Surrogate-model predictions

cubic Cu3NbS4(110) deposited on rhombohedral Ga2O3(01-12); ML-r2SCAN+rVV10; work of separation: 0.75 J/m²
cubic LaMg(110) deposited on tetragonal Hf5Te4(110); ML-r2SCAN+rVV10; work of separation: 1.32 J/m²
I4/mmm HfH2(112) on Fd-3m Si(111); ML-r2SCAN+rVV10 (remark: this method failed a lab check: work of separation); work of separation: 2.54 J/m²
scheelite HfGeO4(001) deposited on wolframite-type ZnWO4(010); ML-r2SCAN+rVV10; work of separation: 1.37 J/m²
hexagonal ScB2(10-11) deposited on triclinic HfZrO4(110) [baddeleyite (110)]; ML-r2SCAN+rVV10 (remark: this method failed a lab check: work of separation); work of separation: 1.57 J/m²
cubic TiRu(111) deposited on L12 Ni3Si(111); ML-r2SCAN+rVV10; work of separation: 4.28 J/m²
hexagonal Ti2InN(0001) deposited on orthorhombic Pd3S(111); ML-r2SCAN+rVV10; work of separation: 4.73 J/m²
cubic MgAu(100) deposited on cubic InSb(100); ML-r2SCAN+rVV10 (remark: this method failed a lab check: work of separation); work of separation: 1.5 J/m²
R-3m B13C2(0001) on Pm-3m PaIr3(111); ML-r2SCAN+rVV10; work of separation: 5.24 J/m²
tetragonal Hf2Si(001) deposited on cubic K2O(110); ML-r2SCAN+rVV10 (remark: this method failed a lab check: work of separation); work of separation: 1.5 J/m²
P-62m Pd2Si(10-10) on Fddd InOF(011); ML-r2SCAN+rVV10 (remark: this method failed a lab check: work of separation); work of separation: 1.42 J/m²
MoC(10−10) (tungsten carbide type) with a Hf(0001) overlayer; ML-r2SCAN+rVV10 (remark: this method has passed no lab check, and failed one on pairs that react); work of separation: 5.82 J/m²
cubic ZrIr3(100) deposited on cubic ZrRu(111); ML-r2SCAN+rVV10; work of separation: 5.15 J/m²
face-centered cubic Rh(111) deposited on orthorhombic AuSn4(010); ML-r2SCAN+rVV10; work of separation: 2.94 J/m²
CaCu5-type ThIr5(0001) deposited on hexagonal WB2(0001); ML-r2SCAN+rVV10; work of separation: 6.83 J/m²
Ta-terminated Ta2N(0001) (ε-Fe2N type) with a La(001) overlayer; ML-r2SCAN+rVV10 (remark: this method has passed no lab check, and failed one on pairs that react); work of separation: 2.96 J/m²
P63/mmc Zr2InN(10-10) on P6222 TaGe2(10-10); ML-r2SCAN+rVV10; work of separation: 2.71 J/m²
Sr(111) on PtSi(111) (MnP structure); ML-r2SCAN+rVV10 (remark: this method has passed no lab check, and failed one on pairs that react); work of separation: 2.26 J/m²
I-42m V3S(110) on P63/mmc Er(10-11); ML-r2SCAN+rVV10; work of separation: 2.62 J/m²
face-centered cubic Rh(100) deposited on orthorhombic Cd2GeAs4(001); ML-r2SCAN+rVV10 (remark: this method failed a lab check: work of separation); work of separation: 2.72 J/m²
inverse perovskite Ti3InN(110) deposited on tetragonal Zr3Te(101); ML-r2SCAN+rVV10; work of separation: 2.99 J/m²
face-centered cubic Pd(100) deposited on tetragonal TaMoN(001); ML-r2SCAN+rVV10; work of separation: 2.9 J/m²
matlockite-type CaHBr(001) deposited on trigonal BaSb2O6(10-12); ML-r2SCAN+rVV10; work of separation: 0.46 J/m²
Pd2Si(11−21) (Fe2P type) with a CoAl(110) overlayer; ML-r2SCAN+rVV10 (remark: this method has passed no lab check, and failed one on pairs that react); work of separation: 3.23 J/m²